Approximate values from a learned model for known or invented materials (not first-principles results).

Fe₂LiNaBr₈ (P3̄) by ML-r²SCAN+U+rVV10 shifted to the HSE06 gap → index of refraction at 589 nm for light polarized perpendicular to the c-axis 2.07
V₅CdAg₄O₁₅Br (P4) by ML-r²SCAN → max. thickness-mode k² 7.52 %